A fitted model's guesses for known or invented materials (not simulated directly):

Formula  System  Theory  Remark  Transition level above valence band (+1/0) [eV]
weberite-type Ca2Sb2O7  H interstitial (H_{i})  ML-HSE06 hybrid DFT  further charges may be stable  3.7
foordite Nb2SnO6  N substitutional on O (NO)  ML-HSE06 hybrid DFT  further charges may be stable  0.4